Estimates for ideal, clean interfaces

Compound  Theory  Remark  Ideal work of separation [J m⁻²]
R-3m Bi2GeTe4(0001) with a Pm-3m HoMg(100) overlayer  surrogate r2SCAN+rVV10  this method failed a lab check: work of separation  2.31
Sr(111) bonded to corundum-structured Al2O3(01−12)  surrogate r2SCAN+rVV10  this method failed a lab check: a work of adhesion's change between two substrates  1.02
I4/mcm SrS2(001) with a Cmcm SnSe(010) overlayer  surrogate r2SCAN+rVV10  -  0.31
P-3m1 CaMg2As2(0001) with a Pnnm FeP2(001) overlayer  surrogate r2SCAN+rVV10  -  1.47
R-3m RbLaS2(0001) with a P6/mmm AlB2(10-11) overlayer  surrogate r2SCAN+rVV10  this method failed a lab check: work of separation  0.3
I4/m Ti4O5(001) with a P4/mmm MnPt(001) overlayer  surrogate r2SCAN+rVV10  -  2.3
R-3 Ba2BiSbO6(11-20) on Pnma SrHfO3(001)  surrogate r2SCAN+rVV10  -  2.61
P6_3/mmc PtSn(10-11) with a Cmcm BaPd(010) overlayer  surrogate r2SCAN+rVV10  -  1.76
Cmcm CrB(021) with a Fm-3m Ag(100) overlayer  surrogate r2SCAN+rVV10  -  2.78
Fm-3m ZrO2(110) on P-4m2 CdZnTe2(112) [zincblende (110)]  surrogate r2SCAN+rVV10  -  0.74
Ti(0001) bonded to BeAl2O4(101)  surrogate r2SCAN+rVV10  this method failed a lab check: a work of adhesion's change between two substrates  2.62
P6_3/mmc Ti(10-11) with a Pm-3n Nb3Pt(110) overlayer  surrogate r2SCAN+rVV10  -  4.77